{"compound": "Ag2MgZrO4", "space_group": "P2/m", "method": "ML-r²SCAN", "shear modulus [GPa]": 37}
{"compound": "Cu2Al5", "space_group": "C2/c", "system": "Cu_Al–Al_Cu double antisite, charge: 0", "method": "ML-r²SCAN", "energy to exchange two nearby atoms [eV]": 0.5}